Machine-learning estimates, not calculations

| crystal | symmetry | case | functional | complex binding energy for neutral defects (> 0 is attractive) [eV] |
|---|---|---|---|---|
| monoclinic HfO2 | P21/c | K on Hf's site next to La on Hf's site | surrogate hybrid DFT (HSE06) | 0.89 |